ML estimates for real and hypothetical materials (not calculations).

We ran ML-hybrid DFT (HSE06) on tetragonal Al₄SnSb₂S in I4̄2m and found that its predicted band gap is 1.16 eV. When trigonal In₃Pu₂Cl₉ in P3̄m1 is calculated with ML-hybrid DFT (HSE06), the predicted band gap is 3.30 eV. We ran ML-hybrid DFT (HSE06) on rhombohedral NdBiIn₂O₆ in R3 (remark: 4f levels left out) and found that its predicted band gap is 3.92 eV. When cubic AuBaEuWO₆ in F4̄3m is calculated with ML-hybrid DFT (HSE06), the predicted band gap is 0.84 eV. When rhombohedral V₁₄Mo₁₄PoO₇₆ in R3 is calculated with ML-hybrid DFT (HSE06), the predicted band gap is 1.30 eV. When Sr2GeSe4 in Ama2 is calculated with ML-hybrid DFT (HSE06), the predicted band gap is 2.77 eV. We ran ML-hybrid DFT (HSE06) on K14Hf2TaNb7In8 in Pbcm and found that its predicted band gap is 0.15 eV. When trigonal manganese antimonate in P321 is calculated with ML-hybrid DFT (HSE06), the predicted band gap is 1.88 eV. When triclinic Ag₅PSe₆ in P1 is calculated with ML-hybrid DFT (HSE06), the predicted band gap is 1.07 eV. We ran ML-hybrid DFT (HSE06) on monoclinic C₃H₁₁Cl₃TlNSi in P2₁/c and found that its predicted band gap is 4.63 eV. When monoclinic Tl₃Sr₂UTe₆ in C2/m is calculated with ML-hybrid DFT (HSE06), the predicted band gap is 0.99 eV. When Fr2PtF6 in P-3m1 is calculated with ML-hybrid DFT (HSE06), the predicted band gap is 5.02 eV. We ran ML-evGW0 on rhombohedral HgMg₄Se₅ in R3m and found that its predicted band gap is 2.39 eV. When triclinic Ca₂Sr₂AgP₃ in P1 is calculated with ML-hybrid DFT (HSE06), the predicted band gap is 1.42 eV. We ran ML-GW (G0W0@HSE06) on RbGaGeS4 in P42/mnm and found that its predicted band gap is 4.66 eV. When BaSr2U4BeO16 in Cm is calculated with ML-hybrid DFT (HSE06), the predicted band gap is 3.74 eV. We ran ML-GW (G0W0@r2SCAN) on SrZnTi2O6 in C2/c and found that its predicted band gap is 5.92 eV. We ran ML-hybrid DFT (HSE06) on hexagonal NaCrTe₂ in P6₃mc and found that its predicted band gap is 0.75 eV. When monoclinic KBa₅BiZn₃Ge₅O₂₁ in P2 is calculated with ML-hybrid DFT (HSE06), the predicted band gap is 2.75 eV. When orthorhombic GeNb₂Mo₄S₁₂ in Pnnm is calculated with an ML model of an optimally tuned hybrid with spin-orbit coupling, the predicted band gap is 1.12 eV. When orthorhombic AgMg₂AlS₄ in Pmn2₁ is calculated with ML-hybrid DFT (HSE06), the predicted band gap is 3.81 eV. When rhombohedral Cu₂TcI₆ in R3̄ is calculated with ML-hybrid DFT (HSE06), the predicted band gap is 1.25 eV. We ran ML-hybrid DFT (HSE06) on monoclinic LaScGeO₅ in C2/c and found that its predicted band gap is 5.56 eV. We ran ML-hybrid DFT (HSE06) on Y3TaMn2Se8 in C2/m and found that its predicted band gap is 0.70 eV.